## Y3CrS6 [R-3]
ML-r2SCAN and HSE06 results
static dielectric constant κ: 12.9

## ThV4O12(111) surface [P4/nbm]
ML-r2SCAN meta-GGA results
ionization potential (IP): 8.12 eV

## La3RuTe2 [I4/mmm]
ML-r2SCAN meta-GGA results
plasma frequency: 2.85 eV

## Lu on CdZnTe2(110)
ML-r2SCAN meta-GGA results
interface energy E_int: -1.65 J/m2

## Pd2Cu2Au3 [C2/m]
ML-r2SCAN meta-GGA results
plasma frequency: 6.08 eV

## amorphous Al0.38Si0.36Y0.26O0.84N0.56
ML-HSE06 hybrid DFT results
remark: a learned potential made the glass
predicted band gap (tail states included): 4.20 eV

## Hf2H7Te2N3 [P-1]
ML-r2SCAN+rVV10 results
G: 11.2 GPa

## Sc2PdSi3 [Fmmm]
ML-r2SCAN meta-GGA results
bulk modulus B0: 117 GPa